None of the values below was calculated or measured; each is a machine-learned estimate of what the named method would yield. Some random noise has been added.

Note that the surrogate HSE06 Eb for neutral pair from neutral constituents (isolated defects minus complex) for O on S's site next to Si on S's site in 2H-WS2 (P63/mmc) is -0.13 eV.
Note on Rh(001) on SiO2(0001) (quartz type) with 5.8e14 hydrogen atoms per square centimetre trapped beneath the film (remark: this method failed a lab check: a work of adhesion's change between two substrates): relaxed work of separation (impurity left on the energetically preferred surface) with surrogate r2SCAN+rVV10 is about 0.5 J/m2.
As for the (Fᵢ–Cᵢ) defect complex in 4H-silicon carbide, the binding energy Eb (energy released on pairing) for neutral defects with surrogate HSE06 comes out at 1.6 eV.
Surrogate HSE06 pairing energy for neutral defects (positive means attraction) for the Au–Ge complex (Au_{i}–Ge_{Ti}) in tetragonal SrTiO3: 0.1 eV.
At the surrogate r2SCAN level, the segregation energy (energy change on moving the dopant from inside the semiconductor to its most stable interface site) for scandium at an interstitial site at the interface between ZrSi and Ge(110) (remark: an idealized interface) is -2.6 eV.
The surrogate HSE06 complex binding energy (neutral pair from neutral constituents, positive means attraction) for B on Si's site next to Cd on Ge's site in zinc-blende SiGe (F-43m, an ordered alloy) is 0.2 eV.
Modelling the titanium adatom in the first coordination shell of substitutional arsenic on the Mo site in monolayer MoSe2 with surrogate HSE06, one finds that the binding energy (separated minus paired, all defects neutral) is 3.8 eV.
For $\mathrm{Ba_{Ge}}$-$\mathrm{Ru_{Ge}}$ in zinc blende Si$_{0.5}$Ge$_{0.5}$ (F$\bar{4}$3m, an ordered alloy), surrogate HSE06 gives the E$_{bind}$ for neutral defects (positive means attraction) as about 0.97 eV.
At the surrogate r2SCAN level, the segregation energy (best interface site versus semiconductor bulk, negative values favour pile-up) for one aluminum atom in an interstitial position at an interface site in the PtGe/Si(111) stack (remark: an idealized interface) is -2.1 eV.
System: the YSi/SiGe(001) interface with the bismuth-on-Si substitution (remark: an idealized interface); functional: surrogate r2SCAN; energy of segregation (dopant at the optimal interface site minus dopant in the semiconductor): -1.3 eV.
With surrogate HSE06, the binding energy E_b for neutral pair from neutral constituents (positive = bound) for a Re_Cu-Au_Cu pair in Cu2O (Pn-3m, cubic) is 1.66 eV.
